Calculated results with some random noise added

Formula & Symmetry & System & Functional & Remark & Result \\
\hline
β-Ga2O3 & - & Al_Ga-Mg_Ga complex & approximate HSE06 & - & 0/-1 level below the conduction band minimum 3.48 eV \\
wurtzite ZnO & - & complex of a N_O substitution and a Li_i interstitial & approximate HSE06 & - & +1/0 thermodynamic level below the CBM 1.88 eV \\
hafnon, HfSiO4 & - & Ti on Hf's site next to a vacancy of O & approximate HSE06 & - & 0/-1 thermodynamic level below the CBM 3.47 eV \\
alpha-quartz SiO2 & P3221 & B substituting for Si paired with a F atom occupying an O site & approximate HSE06 & B_Si–F_O(-2) has rearranged away from the named sites & 0/-2 transition level relative to the CBM (downward) 0.04 eV \\
α-Al2O3 & - & complex of a single F atom replacing O and the Zn-on-Al substitution at nearest-neighbour separation & approximate HSE06 & - & energy of the 0/-2 transition below the conduction band bottom 0.33 eV \\
hexagonal La2O3 & P-3m1 & 1NN complex of one Hf atom in place of a host La atom with interstitial H & approximate HSE06 & a level of Hf_La–H_i(-1) may be missing; a level of Hf_La–H_i(-2) may be missing & energy of the -1/-2 transition below the conduction band bottom 0.07 eV \\
4H-SiC & - & missing silicon atom & approximate HSE06 & v_Si(-4) may not be converged; v_Si can rearrange into a lower defect & CBM-referenced depth of ε(-3/-4) 0.02 eV \\
zinc-blende GaP & F-43m & nearest-neighbor pair of a Zn atom occupying a Ga site and Cd at a Ga site & approximate HSE06 & - & CBM-referenced depth of ε(-1/-2) 2.09 eV \\